Surrogate-model predictions for known or invented materials (not first-principles results)

Task: estimate the ML-r2SCAN+rVV10 result for Pt(111) on NiGe(011) (remark: this method failed a lab check).
Answer: reversible work per unit area to separate the interface into two free surfaces 3.16 J m-2

Task: estimate the ML-r2SCAN+rVV10 result for Pt3Sn(111) on Zr-terminated SrZrO3(101) (remark: this method failed a lab check).
Answer: reversible work per unit area to separate the interface into two free surfaces 1.31 J m-2

Task: estimate the ML-r2SCAN+rVV10 result for Be(0001) on Ta2C(01−11) (remark: this method failed a lab check).
Answer: reversible work per unit area to separate the interface into two free surfaces 3.43 J m-2

Q: What does ML-r2SCAN+rVV10 give for CuAu(101) on Al2O3(11−20) (corundum structure) (remark: this method failed a lab check)?
A: The reversible work per unit area to separate the interface into two free surfaces is 0.97 J m-2.

Q: What does ML-r2SCAN+rVV10 give for Li(110) on Li-ended LiAlO2(101) (γ-LiAlO2 structure) (remark: this method failed a lab check)?
A: The reversible work per unit area to separate the interface into two free surfaces is 0.81 J m-2.

Task: estimate the ML-r2SCAN+rVV10 result for Rh(111) on NiGe(210) (remark: this method failed a lab check).
Answer: reversible work per unit area to separate the interface into two free surfaces 3.41 J m-2

Task: estimate the ML-r2SCAN+rVV10 result for Cu(001) on TaC(001) (remark: this method failed a lab check).
Answer: reversible work per unit area to separate the interface into two free surfaces 2.50 J m-2

Q: What does ML-r2SCAN+rVV10 give for La(001) on MoO2(100) (tugarinovite structure) (remark: this method failed a lab check)?
A: The reversible work per unit area to separate the interface into two free surfaces is 2.79 J m-2.

Q: What does ML-r2SCAN+rVV10 give for Au(111) on Nb2O5(111) (B-type pentoxide structure) (remark: this method failed a lab check)?
A: The reversible work per unit area to separate the interface into two free surfaces is 0.55 J m-2.

Task: estimate the ML-r2SCAN+rVV10 result for Al3Sc(111) on YPO4(100) (zircon structure) (remark: this method failed a lab check).
Answer: reversible work per unit area to separate the interface into two free surfaces 0.74 J m-2

Q: What does ML-r2SCAN+rVV10 give for Cu(111) on baddeleyite-structured ZrO2(111) (remark: this method failed a lab check)?
A: The reversible work per unit area to separate the interface into two free surfaces is 0.95 J m-2.

Task: estimate the ML-r2SCAN+rVV10 result for La(111) on baddeleyite-structured ZrO2(001) (remark: this method failed a lab check).
Answer: reversible work per unit area to separate the interface into two free surfaces 1.93 J m-2